Output of a DFT surrogate for real and hypothetical materials.

We ran ML-r2SCAN shifted to the HSE06 gap with spin–orbit coupling on rhombohedral Ca2Tl3I2Cl5 in R-3m and found that its onset of direct absorption at 1 per μm is 3.98 eV.
When tetragonal magnesium manganese nickel oxide Mg14MnNiO16 in P4/mmm is calculated with ML-r2SCAN+U shifted to the HSE06 gap, the onset of direct absorption at 1 per μm is 4.37 eV.
When monoclinic Ni5Se4O12Cl2 in C2/c is calculated with ML-r2SCAN+U+rVV10 shifted to the HSE06 gap, the onset of direct absorption at 1 per μm is 4.69 eV.
We ran ML-r2SCAN shifted to the HSE06 gap on tetragonal sodium hafnium sulfide Na6HfS5 in I4mm and found that its onset of direct absorption at 1 per μm is 3.59 eV.
When hexagonal AcPb2Br2F5 in P63/mmc is calculated with ML-r2SCAN+rVV10 shifted to the HSE06 gap, the onset of direct absorption at 1 per μm is 4.69 eV.
We ran ML-r2SCAN+rVV10 shifted to the HSE06 gap on rhombohedral ordered BaTe0.5S0.5 in R-3m and found that its onset of direct absorption at 1 per μm is 2.69 eV.
When Tl2In2GeSe6 in C2/m is calculated with ML-r2SCAN+rVV10 shifted to the HSE06 gap, the onset of direct absorption at 1 per μm is 1.34 eV.
When hexagonal cesium scandium telluride CsScTe2 in P63/mmc is calculated with ML-r2SCAN+rVV10 shifted to the HSE06 gap, the onset of direct absorption at 1 per μm is 2.23 eV.
When orthorhombic cesium iridium hydride CsIrH2 in Fddd is calculated with ML-r2SCAN shifted to the HSE06 gap, the onset of direct absorption at 1 per μm is 1.79 eV.
When OsSrF6 in R-3 is calculated with ML-r2SCAN shifted to the HSE06 gap, the onset of direct absorption at 1 per μm is 2.71 eV.
We ran ML-r2SCAN shifted to the HSE06 gap on triclinic ruthenium rhenium oxide Ru11ReO48 in P1 and found that its onset of direct absorption at 1 per μm is 2.07 eV.
We ran ML-r2SCAN+rVV10 shifted to the HSE06 gap on monoclinic Pu4H5CuN2S3 in P21/c and found that its onset of direct absorption at 1 per μm is 1.64 eV.